Within ML-r2SCAN with hybrid band edges, amorphous Sc0.8Ti0.2O1.16N0.29 on monolayer WSe2 (remark: a learned potential made the glass; this method failed a lab check) is found to have a CBO (Sc0.8Ti0.2O1.16N0.29 minus WSe2) of 1.39 eV.
Within ML-r2SCAN with hybrid band edges, a-TaO1.82N0.45 in contact with gallium nitride (remark: a learned potential made the glass; this method failed a lab check) is found to have a CBO (Ta1O1.82N0.45 minus GaN) of 0.81 eV.
a-Ta0.7Zr0.3O2.35 in contact with molybdenum disulfide monolayer was studied in ML-r2SCAN with hybrid band edges (remark: a learned potential made the glass; this method failed a lab check), where its CBO (Ta0.7Zr0.3O2.35 minus MoS2) equals 1.28 eV.
a-Al0.6Ga0.4O1.5 in contact with molybdenum diselenide monolayer was studied in ML-r2SCAN with hybrid band edges (remark: a learned potential made the glass; this method failed a lab check), where its CBO (Al0.6Ga0.4O1.5 minus MoSe2) equals 0.72 eV.
Within ML-r2SCAN with hybrid band edges, a-Zr0.8Sn0.2O2 in contact with gallium nitride (remark: a learned potential made the glass; this method failed a lab check) is found to have a CBO (Zr0.8Sn0.2O2 minus GaN) of 0.73 eV.
a-Pr0.9Hf0.1O1.55 in contact with indium phosphide was studied in ML-r2SCAN with hybrid band edges (remark: a learned potential made the glass; this method failed a lab check; 4f levels left out), where its CBO (Pr0.9Hf0.1O1.55 minus InP) equals 2.38 eV.
Within ML-r2SCAN with hybrid band edges, a-Ge0.6Sc0.4O1.8 in contact with gallium nitride (remark: a learned potential made the glass; this method failed a lab check) is found to have a CBO (Ge0.6Sc0.4O1.8 minus GaN) of 1.47 eV.
Within ML-r2SCAN with hybrid band edges, a-B0.8La0.2O1.5 in contact with molybdenum disulfide monolayer (remark: a learned potential made the glass; this method failed a lab check) is found to have a CBO (B0.8La0.2O1.5 minus MoS2) of 3.46 eV.
amorphous In0.9Sc0.1O1.5 on GaN was studied in ML-r2SCAN with hybrid band edges (remark: a learned potential made the glass; this method failed a lab check), where its CBO (In0.9Sc0.1O1.5 minus GaN) equals -1.45 eV.
a-P0.9Tm0.1O2.4 in contact with SiGe was studied in ML-r2SCAN with hybrid band edges (remark: a learned potential made the glass; this method failed a lab check; 4f levels left out), where its CBO (P0.9Tm0.1O2.4 minus SiGe) equals 4.15 eV.
Within ML-r2SCAN with hybrid band edges, a-Ta0.6Nd0.4O2.1 in contact with gallium nitride (remark: a learned potential made the glass; this method failed a lab check; 4f levels left out) is found to have a CBO (Ta0.6Nd0.4O2.1 minus GaN) of 1.64 eV.
Within ML-r2SCAN with hybrid band edges, amorphous Al0.5Nd0.5O1.09N0.27 on 4H-SiC (remark: a learned potential made the glass; this method failed a lab check; 4f levels left out) is found to have a CBO (Al0.5Nd0.5O1.09N0.27 minus 4H-SiC) of 0.43 eV.